Surrogate-model predictions

We ran estimated r2SCAN+rVV10 on cubic ThN(111)/cubic DyH2(111) and found that its work of separation is 2.43 J/m².
We ran estimated r2SCAN+rVV10 on rhombohedral PdCoO2(01-15)/hexagonal AlN(11-20) (remark: this method failed a lab check: work of separation) and found that its work of separation is 1.96 J/m².
We ran estimated r2SCAN+rVV10 on rutile RuO2(100)/orthorhombic BaSiN2(010) (remark: this method failed a lab check: work of separation) and found that its work of separation is 1.13 J/m².
When cubic CoSi2(111)/monoclinic MgWO4(11-1) is calculated with estimated r2SCAN+rVV10 (remark: this method failed a lab check: work of separation), the work of separation is 0.8 J/m².
We ran estimated r2SCAN+rVV10 on cubic NbC(100)/rock-salt HgPo(100) and found that its work of separation is 1.29 J/m².
We ran estimated r2SCAN+rVV10 on antifluorite Rh2P(111)/body-centered tetragonal In(101) and found that its work of separation is 2.18 J/m².
We ran estimated r2SCAN+rVV10 on hexagonal YGa2(0001)/ZrSi2-type HfGe2(001) and found that its work of separation is 2.35 J/m².
We ran estimated r2SCAN+rVV10 on Pm-3n V3Sb(110) on F-43m GaAs(110) (remark: this method failed a lab check: work of separation) and found that its work of separation is 3.62 J/m².
When scheelite-type SrZnF4(112)/fergusonite GdNbO4(010) is calculated with estimated r2SCAN+rVV10, the work of separation is 1.46 J/m².
When Pnnm CuSe2(101) on Fm-3m Al(100) is calculated with estimated r2SCAN+rVV10, the work of separation is 1.97 J/m².
We ran estimated r2SCAN+rVV10 on tetragonal CuAlS2(110)/monoclinic Lu2WO6(001) and found that its work of separation is 1.59 J/m².
When grossite CaAl4O7(110)/tetragonal LuVO4(110) is calculated with estimated r2SCAN+rVV10, the work of separation is 2.02 J/m².